Compound  Space group  System  Functional  Remark  Result
NiZn/diamond(001) stack  -  -  ML-r2SCAN with HSE06 band edges  this method failed a lab check  electron barrier height 4.5 eV
monoclinic Rb4 S11 Si1 Te1  Cc  -  ML-r2SCAN+rVV10  -  electron effective mass m* 3 m₀
indium(101)/aluminum fluoride (10−10) interface  -  -  ML-r2SCAN+rVV10 with HSE06 band edges  -  electron barrier height 1.7 eV
monoclinic Cs1 Cu2 O4 V1(11-2) slab  C2/c  -  ML-DFT (r2SCAN)  -  specific surface energy 0.3 J m-2
tetragonal O4 Pb2 Th1  P4/nmm  -  ML-r2SCAN+U and HSE06  -  electronic dielectric constant 4.7
hexagonal Hf  P63/mmc  dilute limit of Ge doping  ML-DFT (r2SCAN)  -  solution energy relative to the elemental solute -0.6 eV
palladium(111)/TiO2-ended barium titanate (001) interface  -  -  ML-r2SCAN+rVV10  this method failed a lab check  work of separation (WoS) 1.5 J m-2
triclinic Ba2 Ca3 Mg10 Se10 Te5  P-1  Se interstitial migration, path: the easiest  ML-r2SCAN+rVV10 on a learned potential's paths  -  migration energy 0.6 eV
Ca2BiSb  R-3m  -  ML-DFT (r2SCAN)  -  formation energy per atom -1.0 eV/atom
cubic Hf3 Nd1 Se12 V4(100) slab  Im-3  -  ML-DFT (r2SCAN)  -  specific surface energy 0.7 J m-2
Pd5In3/zinc oxide (0001) stack  -  -  ML-DFT (r2SCAN)  -  interface energy 1.2 J m-2
amorphous Ge–As–Te (26 at.% Ge, 15 at.% As and 59 at.% Te)  -  -  ML-r2SCAN+rVV10  a learned potential made the glass  density ρ 5.3 g/cm^3